Values estimated by a neural network for real and hypothetical materials (not first-principles results)

## Y7MnV2Si9 in P6222
ML-r²SCAN results
ΔE$_{f}$: -0.75 eV atom⁻¹

## YAs on AlN(10-10)
ML-r2SCAN with HSE06 band edges results
remark: this method failed a lab check
electron barrier height: 2.58 eV

## Fe(110) coating on thortveitite-structured Sc$_{2}$Si$_{2}$O$_{7}$(110)
ML-r2SCAN+rVV10 results
remark: this method failed a lab check
work of interfacial separation per unit area: 1.24 J m⁻²

## TiBi$_{2}$Sb$_{3}$As in P6$_{2}$22
ML-r2SCAN+rVV10 results
predicted E$_{gap}$: 0.00 eV

## amorphous (Ta$_{2}$O$_{5}$)$_{0.536}$(Al$_{2}$O$_{3}$)$_{0.282}$(SiO$_{2}$)$_{0.182}$
ML-r²SCAN results
remark: a learned potential made the glass
predicted E$_{g}$ (with band tails): 3.70 eV

## Pt(100)–1L-BiOI interface
ML-r2SCAN+rVV10 with HSE06 band edges results
remark: this method failed a lab check
electron barrier height: -0.25 eV

## amorphous (Ta$_{2}$O$_{5}$)$_{0.323}$(Nb$_{2}$O$_{5}$)$_{0.18}$(TiO$_{2}$)$_{0.361}$(ZrO$_{2}$)$_{0.135}$
ML-r²SCAN results
remark: a learned potential made the glass
DC dielectric constant: 22.3

## MnAu$_{2}$(NH$_{3}$)$_{2}$(CN)$_{4}$ in C2/c
ML-r2SCAN+rVV10 results
bulk modulus K: 23.4 GPa

## Sc$_{2}$VTe$_{4}$ in C2/m
ML-r²SCAN results
predicted E$_{gap}$: 0.44 eV

## rocksaline MgMoN$_{2}$(0001) deposited on tetragonal ZrO$_{2}$(101), coincidence cell 3
ML-r2SCAN+rVV10 with HSE06 band edges results
VBM of the film relative to the substrate: 5.17 eV

## CaSc2Se4 in P2/m, interstitial Se
ML-r2SCAN+rVV10 with HSE06 band edges results
remark: further charges may be stable
E(0/1+) - E$_{VBM}$: 0.16 eV

## FeSeAs in I212121, at 300 K
ML-r²SCAN results
lattice thermal conductivity κ$_{l}$ in the absence of isotopic disorder: 16.0 W m⁻¹ K⁻¹